According to ML-r²SCAN+rVV10, amorphous C86H10Ti4 (mass density 2.314 g cm⁻³) (remark: a learned potential made the glass) has a Young's modulus of 277 GPa.
According to ML-r²SCAN, the (110) surface plane of Pd5S8 (space group F-43m, No. 216) has a surface energy of 0.58 J/m2.
At the ML-r²SCAN level, PdTa on amorphous HfO2 (remark: a learned potential made the glass; this method failed a lab check) shows an effective work function of 4.02 eV.
According to ML-r²SCAN, the (0001) surface plane of Mn3Sn2C2 (space group R-3m, No. 166) has a work function of 4.82 eV.
At the ML-r²SCAN level, one lithium and one vanadium atom with their lattice sites swapped in trilithium vanadate (space group C2/c, No. 15) (charge: 0) shows an energy to exchange two nearby atoms of 2.92 eV.
According to ML-HSE, SrVS3 (space group Cc, No. 9) has an electronic permittivity of 6.48.
According to ML-r²SCAN, Sr2LaYTeS3 (space group R3m) has a phonon-limited resistivity at 300 K of 49 μΩ cm.
At the ML-r²SCAN level, the (001) surface of Ti2B (space group I4/mcm) shows a surface energy of 2.48 J/m2.